Neural-network predictions for real and hypothetical materials.

ML-r2SCAN meta-GGA run on Ba₇Sr₂Tb₃Pa₃TiO₂₃ (Fm3̄m, no. 225) finished: valence-band separation Ev1 − Ev2 = 0.001 eV
ML-r2SCAN+rVV10 run on Cs₂Sn₃P₃ (C2/m, no. 12) finished: valence-band separation Ev1 − Ev2 = 0.200 eV